This document contains no calculations or measurements, only machine-learned estimates of what each named method would give. Some random noise has been added.

Within surrogate r²SCAN, the segregation energy (energy change on moving the dopant from inside the semiconductor to its most stable interface site) for a single tantalum interstitial at the plane of contact between YGe and Si(111) (remark: an idealized interface) comes to about -1.0 eV.
The entry for a W atom occupying a Ge lattice site neighboring the Cr interstitial (W$_{Ge}$–Cr$_{i}$) in zinc-blende SiGe (ordered arrangement of the alloy atoms) records the surrogate HSE binding energy (positive if they attract) (between neutral defects) as 2.2 eV.
Result for the chlorine–nitrogen complex (Clᵢ–Nᵢ) in GaSb-I, surrogate HSE level, binding energy (neutral pair from neutral constituents, positive = bound): 1.3 eV.
Evaluating the pair binding strength (energy by which the neutral pair lies below its separate neutral constituents) for the 1NN complex of one tantalum atom adsorbed on the sheet with bismuth at a site normally held by S in 1L MoS2 with surrogate HSE gives -0.27 eV.
In the case of one sulfur atom in place of a host Si atom at the interface of Si(111) with an overlayer of CrGe (remark: an idealized interface), the best-site segregation energy (interface minus semiconductor interior) from surrogate r²SCAN is -2.23 eV.
For interstitial Mn next to interstitial S in ZrSiO4 (I41/amd), the E_bind (neutral pair from neutral constituents, positive = bound) at the surrogate HSE level of theory is 3.4 eV.
The surrogate r²SCAN data give the impurity-modified work of separation for La(001) in contact with La2O3(0001) (A-type sesquioxide structure) across an interface containing 3.7 nitrogen atoms per square nanometre (remark: not checked against measurements) as 1.16 J m⁻².
Note on Sn(100) on TaC(001) (rock salt structure) with silicon impurities at 1.2e15 cm⁻² where the two meet (remark: this method has passed no lab check, and failed one on pairs that react): interfacial work of separation with surrogate r2SCAN+rVV10 is about 1.2 J m⁻².
